Machine-learning estimates, not calculations

{"compound": "zinc-blende CdTe", "system": "0 state of mobile interstitial Si", "method": "ML-estimated r2SCAN", "migration barrier [eV]": 0.57}
{"compound": "wurtzite GaN", "space_group": "P63mc", "system": "Mn occupying one Ga site in the first coordination shell of Se at a site normally held by N", "method": "surrogate HSE06", "binding energy of the pair in charge state 0 [eV]": 0.87}
{"compound": "zinc-blende InP", "system": "1NN complex of substitutional Be on the In site with Li occupying one In site", "method": "ML-HSE06", "equilibrium binding energy at mid-gap [eV]": -0.4}
{"compound": "CuAu-I ordered InGaAs2", "system": "C on As's site next to Mg on In's site, an ordered alloy", "method": "ML-predicted HSE06", "binding energy of the complex formed via C_As(-1) + Mg_In(-1) + h⁺ → C_As–Mg_In(-1) [eV]": -0.19}